Compound  Theory  Remark  Separation energy per unit area [J m⁻²]
TaFe2Te3 homobilayer  ML-r²SCAN+rVV10  this method failed a lab check  0.340
NbTe3 homobilayer  ML-r²SCAN+rVV10  this method failed a lab check  0.409
Ca2CCl2 homobilayer  ML-r²SCAN+rVV10  this method failed a lab check  0.228
ZrSeS homobilayer  ML-r²SCAN+rVV10  this method failed a lab check  0.278